crystal	symmetry	case	theory	remark	defect formation energy ΔH<sub>D</sub>,q (q = -1, E<sub>F</sub> = E<sub>V</sub>) [eV]
PbSe2	Pa-3	Sb on Se's site, in the growth that favours it most	ML-r2SCAN+rVV10 with HSE06 band edges	further charges may be stable	0.84
PdS	P4<sub>2</sub>/m	substitutional N on the S site (N<sub>S</sub>), in the growth limit that most favours this defect	ML-r2SCAN with HSE06 band edges	further charges may be stable	4.48
GaInAg<sub>2</sub>Te<sub>4</sub>	I-4	missing Te atom (V<sub>Te</sub>), in the growth limit that most favours this defect	ML-r2SCAN+rVV10 with HSE06 band edges	further charges may be stable	2.65
HfO2	Pca21	N on O's site, in the growth that favours it most	ML-r2SCAN with HSE06 band edges	further charges may be stable	4.23
olivine-type Mg<sub>2</sub>GeS<sub>4</sub>	-	substitutional Sb on the Ge site (Sb<sub>Ge</sub>), in the growth limit that most favours this defect	ML-r2SCAN with HSE06 band edges	further charges may be stable	3.59
K2AuAsS4	P21/m	S vacancy, in the growth that favours it most	ML-r2SCAN+rVV10 with HSE06 band edges	further charges may be stable	2.58
Al<sub>4</sub>BaS<sub>7</sub>	Pmn2<sub>1</sub>	substitutional F on the S site (F<sub>S</sub>), in the growth limit that most favours this defect	ML-r2SCAN with HSE06 band edges	further charges may be stable	4.87
TlLi<sub>2</sub>Sb	Fm-3m	Sb-on-Li antisite (Sb<sub>Li</sub>), in the growth limit that most favours this defect	ML-r2SCAN with HSE06 band edges	further charges may be stable	2.41